1. Ta2Pt2GaBi in I-42d, at 300 kelvin: ML-r²SCAN four phonon percent of heat carrying phonons scattering 3.3
2. Y6AsTe5 in C2/m: ML-r2SCAN+rVV10 longitudinal sound speed 4.3 km/s
3. Na2PbHfS4 in P1: ML-r2SCAN and r2SCAN+rVV10 highest polar longitudinal frequency 341 cm-1
4. AlNiTe4Pt in C2/m: ML-r²SCAN density 7.5 g/cm³